# Approximate values from a learned model for materials that may not exist

Q: What does ML-r2SCAN meta-GGA give for a Zr3Mn gate on a-Al2O3 (remark: a learned potential made the glass)?
A: The rigid work of separation is 3.5 J/m^2.

Task: estimate the ML-r2SCAN meta-GGA result for a Ni3Zr gate on a-HfSiO4, with 4.5 O/nm² at the interface (remark: a learned potential made the glass).
Answer: rigid work of separation 2.2 J/m^2

Task: estimate the ML-r2SCAN meta-GGA result for a crystalline HfTaC2 gate on a-SiO2 (remark: a learned potential made the glass).
Answer: rigid work of separation 1.1 J/m^2

Task: estimate the ML-r2SCAN meta-GGA result for a LaSb gate on a-SiO2 (remark: a learned potential made the glass).
Answer: rigid work of separation 1.3 J/m^2

Task: estimate the ML-r2SCAN meta-GGA result for crystalline Mo3HfC4 on amorphous ZrO2 with 2 O/nm² between them (remark: a learned potential made the glass).
Answer: rigid work of separation 3.5 J/m^2

Q: What does ML-r2SCAN meta-GGA give for an In3Nb gate on a-HfO2 (remark: a learned potential made the glass)?
A: The rigid work of separation is 0.6 J/m^2.

Task: estimate the ML-r2SCAN meta-GGA result for crystalline MoNb on amorphous Al2O3 (remark: a learned potential made the glass).
Answer: rigid work of separation 2.5 J/m^2

Q: What does ML-r2SCAN meta-GGA give for a crystalline WZr gate on a-ZrO2 (remark: a learned potential made the glass)?
A: The rigid work of separation is 4.1 J/m^2.

Q: What does ML-r2SCAN meta-GGA give for a MnTi gate on a-HfO2, with 4.5 O/nm² at the interface (remark: a learned potential made the glass)?
A: The rigid work of separation is 3.8 J/m^2.

Task: estimate the ML-r2SCAN meta-GGA result for crystalline Hf3MoN4 on amorphous HfO2 (remark: a learned potential made the glass).
Answer: rigid work of separation 2.4 J/m^2

Task: estimate the ML-r2SCAN meta-GGA result for an Ir3Pd gate on a-ZrO2 (remark: a learned potential made the glass).
Answer: rigid work of separation 1.6 J/m^2

Q: What does ML-r2SCAN meta-GGA give for a Ba3Pb gate on a-Al2O3 (remark: a learned potential made the glass)?
A: The rigid work of separation is 2.2 J/m^2.

Q: What does ML-r2SCAN meta-GGA give for an Al3V gate on a-ZrO2 (remark: a learned potential made the glass)?
A: The rigid work of separation is 1.9 J/m^2.

Task: estimate the ML-r2SCAN meta-GGA result for largely disordered RhNi on amorphous HfO2 with 2 O/nm² between them (remark: a learned potential made the glass).
Answer: rigid work of separation 2.0 J/m^2

Q: What does ML-r2SCAN meta-GGA give for Ba3Zr on amorphous ZrO2 (remark: a learned potential made the glass)?
A: The rigid work of separation is 3.1 J/m^2.

Q: What does ML-r2SCAN meta-GGA give for a Mg3Rh gate on a-ZrO2 (remark: a learned potential made the glass)?
A: The rigid work of separation is 2.0 J/m^2.

Q: What does ML-r2SCAN meta-GGA give for a Sr3Mo gate on a-ZrO2 (remark: a learned potential made the glass)?
A: The rigid work of separation is 3.1 J/m^2.

Q: What does ML-r2SCAN meta-GGA give for a crystalline Pd3Mo gate on a-HfSiO4 (remark: a learned potential made the glass)?
A: The rigid work of separation is 1.2 J/m^2.

Q: What does ML-r2SCAN meta-GGA give for Ru3Fe on amorphous Al2O3 (remark: a learned potential made the glass)?
A: The rigid work of separation is 1.6 J/m^2.

Q: What does ML-r2SCAN meta-GGA give for Ag3Sr on amorphous ZrO2 with 7 O/nm² between them (remark: a learned potential made the glass)?
A: The rigid work of separation is 3.2 J/m^2.

Task: estimate the ML-r2SCAN meta-GGA result for a CuTc gate on a-HfO2 (remark: a learned potential made the glass).
Answer: rigid work of separation 1.6 J/m^2

Q: What does ML-r2SCAN meta-GGA give for largely disordered Cr3Hf on amorphous ZrO2 (remark: a learned potential made the glass)?
A: The rigid work of separation is 4.3 J/m^2.

Q: What does ML-r2SCAN meta-GGA give for ScNi on amorphous HfO2 (remark: a learned potential made the glass)?
A: The rigid work of separation is 3.5 J/m^2.

Task: estimate the ML-r2SCAN meta-GGA result for a Hf3Ru gate on a-HfO2 (remark: a learned potential made the glass).
Answer: rigid work of separation 3.7 J/m^2